Learned estimates of DFT results for real and hypothetical materials (not first-principles results)

When CuSc6S4O5 (No. 12) is calculated with ML-r2SCAN, the unscreened plasma frequency is 1.73 eV.
When manganese nickel copper nitride (MnNi2CuN) (No. 123) is calculated with ML-r2SCAN, the unscreened plasma frequency is 3.06 eV.